Estimated by a model fitted to DFT

monoclinic ZrO2, nearest-neighbour pair of La on the Zr sublattice and substitutional Zn on the Zr site by ML-estimated HSE06 (remark: shallow levels aren't counted) => 0/-1 thermodynamic level (from VBM) 0.93 eV
quartz-type GeO2, In_Ge-Y_Ge pair by surrogate HSE06 => binding energy (positive if they attract) (In_Ge(0) + Y_Ge(+1) → In_Ge–Y_Ge(+1)) 1.36 eV
zinc-blende GaSb, Ta(Ga) diffusing via V(Ga) [+1] by ML-estimated r2SCAN => migration energy 1.86 eV
cubic diamond (C), Be_i-Li_i pair by ML-predicted HSE06 => binding energy when E_F lies at the valence band's top -0.52 eV
β-Si3N4 in P63/m, nearest-neighbour pair of the Mg-on-Si substitution and interstitial Li by ML-estimated HSE06 (remark: shallow levels aren't counted) => ε(-1/-3) above the valence band maximum 5.76 eV
monoclinic HfO2 in P21/c, complex of Ag substituting for Hf and Cu replacing a Hf atom by surrogate HSE06 (remark: shallow levels aren't counted) => -1/-2 charge-state transition energy above the VBM 1.12 eV
silicon, C on Si's site next to Fe on Si's site by ML-estimated HSE06 => binding energy with the Fermi level at the valence band's top 0.29 eV
ZnO, Zn-site Sn with an adjacent Zn vacancy [-2], wurtzite by ML-estimated r2SCAN => diffusion barrier 1.41 eV
wurtzite GaN, P on the Ga sublattice immediately neighbouring a single Co interstitial by estimated HSE06 (remark: shallow levels aren't counted) => ε(+3/+1) measured down from the conduction band edge 1.14 eV
HfZrO4 in Pc, Mg at a site normally held by Zr and the H interstitial side by side, an ordered alloy by ML-HSE06 (remark: shallow levels aren't counted) => ε(+2/+1) above the valence band maximum 0.49 eV
TiC in Fm-3m, Zn migration by the vacancy mechanism, rock-salt, on Ti's site, paired with a vacancy of Ti by ML-predicted r2SCAN => diffusion barrier 4.85 eV
anatase TiO2, F in place of one O atom paired with a Mg atom occupying a Ti site by ML-predicted HSE06 => pair binding energy (F_O(+1) + Mg_Ti(-2) → F_O–Mg_Ti(-1)) 0.39 eV